Q: What does ML-r2SCAN+rVV10 give for S6 Se2 Tc1 W3 (space group P3m1)?
A: The ab-plane hole mass is 0.73 m0.